All results below come from a machine-learned surrogate that estimates what the named method would give; none is a calculation or measurement. Some random noise has been added.

If ML-estimated r2SCAN is used for the TaSn2 (relaxed from COD 1527604)/SiGe(100) heterointerface hosting substitutional arsenic (remark: an idealized interface), the resulting segregation energy per dopant atom is -0.89 eV.
The table lists the ML-estimated HSE06 binding energy (positive if they attract) (between neutral defects) for a vanadium substitutional on Ti paired with a Mg substitutional on Ti in anatase TiO2 (I4_1/amd, No. 141) as 3.7 eV.
With ML-estimated r2SCAN, the relaxed interfacial work of separation for the Hf(0001)/Mo-terminated A15-structured Mo3Si(110) interface with an amount of nitrogen equivalent to 1.18 ML (remark: not checked against measurements) is 3.1 J/m^2.
ML-estimated HSE06 puts the association energy (energy released on pairing, with all species neutral) for a pair of adjacent defects in WSe2 monolayer comprising a single aluminum adatom and vanadium on the W sublattice at 2.27 eV.
In this work, the segregation energy (final minus initial energy as the dopant leaves the semiconductor interior for the best interface site) for the P_Si substitutional defect at the junction of FeCo2Si and Si(110) (remark: an idealized interface) at the ML-estimated r2SCAN level is -1.1 eV.
If ML-estimated HSE06 is used for the Co_i defect attached to a complex of one vacancy and two Se on adjoining lattice sites in α-Ge (remark: all defects neutral), the resulting incremental interstitial binding energy is 2.9 eV.
In the ML-estimated r2SCAN description of interstitial nickel at the junction of HfGe and Si(100) (remark: an idealized interface), the segregation energy (final minus initial energy as the dopant leaves the semiconductor interior for the best interface site) is -2.88 eV.
For a vacancy whose nearest neighbours include three Al in germanium (Ge) with interstitial aluminum attached, the ML-estimated HSE06 trapping energy (energy released when the neutral cluster binds one more neutral interstitial) is 3.0 eV.
For the pair binding energy (neutral charge states, negative if unbound) for the defect formed when a vacant W site captures an adsorbed copper atom in WS2 monolayer, the ML-estimated HSE06 value is 3.19 eV.
At the ML-estimated HSE06 level, the association energy (energy cost of separating the pair) for neutral defects for the (V(In)–Cd(In)) defect complex in bixbyite In2O3 is 0.0 eV.
Within the ML-estimated HSE06 approximation, the trap binding energy (last interstitial only, all species neutral, positive if trapped) for diamond cubic Si containing a single titanium interstitial attached to the dopant-decorated vacancy PV takes the value 3.08 eV.
In ML-estimated r2SCAN, the work of separation associated with sinoite-structured Si2N2O(010) covered first with 7.6e14 chlorine atoms per square centimetre and then with Cu(001) (remark: not checked against measurements) is 0.36 J/m^2.
Going by ML-estimated HSE06, the pairing energy for neutral defects (isolated defects minus complex) for the Bi_Ge-Mo_Ge complex in diamond-cubic germanium should be about 1.3 eV.
